ML estimates for possibly hypothetical materials (not simulated directly).

Calculations on a (10-11)-oriented Mo2Ru4SnGe surface (space group P-3m1, no. 164) with ML-r²SCAN yield a vacuum work function of 4.47 eV.